{"formula": "(2 1 1)-oriented orthorhombic Y₈MgZrN₁₀ surface", "sg": "Pmmn", "xc": "ML-PBEsol", "surface energy per unit area [J/m^2]": 1.43}
{"formula": "(2 1 0)-oriented orthorhombic ThTiMg₂ surface", "sg": "Pnma", "xc": "ML-r2SCAN+rVV10", "electron work function [eV]": 3.66}
{"formula": "(0 0 1)-oriented monoclinic ScSi₃C₃ surface", "sg": "C2/m", "xc": "ML-PBEsol", "surface energy per unit area [J/m^2]": 1.71}
{"formula": "(1 3 0)-oriented orthorhombic Cd₂MgSe₃ surface", "sg": "Cmc2₁", "xc": "ML-r2SCAN+rVV10", "VBM depth below vacuum [eV]": 6.22}